Estimates from a network trained on simulations:

ML-HSE run on Al4SnSb2Te in P-42m finished: predicted E_gap = 1.22 eV